Estimates, from a fitted model

# ML-estimated second-order elastic constant C44 [GPa]
cesium zinc trifluoride | 22
CuHF | 16
In0.84Pb0.16 | 7.7
Ce6TeO12 | 57
EuSeO4 | 31
Ti0.51V0.49 | 39
Tl0.97Mg0.03 | 7.7
CrNiPt | 140